ZnIn4As4S (space group R3m) by ML-r2SCAN+rVV10 => r2SCAN-BTE orientationally averaged lattice thermal conductivity at 300 K in the isotopically pure limit 9.1 W/(m K)
C22H16O (space group Pnna) by ML-HSE => estimated E_gap 3.15 eV
glassy ScSiOx (Sc:Si = 56:44) by ML-r²SCAN (remark: a learned potential made the glass) => estimated bandgap with tail states 4.28 eV
Li2Ni3As (space group P-62m) by ML-r²SCAN => bulk resistivity at room temperature 18.2 μΩ-cm
Ba3Pd2Bi4 (space group Cm) by ML-r2SCAN+rVV10 => formation enthalpy -0.82 eV per atom
MgU4N3 (space group P63/mmc), (10-12) surface by ML-LDA => surface energy 1.76 J m-2
glassy B-Al-O-N (cation ratio B:Al = 64:36, N/(N+O) = 0.5) by ML-r2SCAN+rVV10 (remark: a learned potential made the glass) => modulus of elasticity 123 GPa
glassy MgTeOx (Mg:Te = 91:9) by ML-r2SCAN+rVV10 (remark: a learned potential made the glass) => density 3.45 g cm⁻³